Machine-learning estimates, not calculations

K2PdCl6(111)/CaI2(0001) stack | surrogate r2SCAN+rVV10 | separation work: 0.17 J m-2
Fm-3m Ag(111) on Pm-3m Sr3BiN(100) | surrogate r2SCAN+rVV10 (remark: this method failed a lab check: work of separation) | separation work: 0.96 J m-2
Bi(01-12)/Nb5N6(10-10) stack | surrogate r2SCAN+rVV10 | separation work: 1.99 J m-2
R-3m PtTe(0001) on P63/mmc Be(0001) | surrogate r2SCAN+rVV10 | separation work: 0.66 J m-2